Surrogate-model predictions (not calculations).

## Si3B2Te3S3O3 (11-20) surface [No. 146]
ML-r2SCAN+rVV10 results
ionization energy: 5.66 eV

## CuPd(110)/BeAl2O4(100)
ML-r2SCAN+rVV10 results
remark: this method failed a lab check
interfacial cleavage energy: 1.68 J m⁻²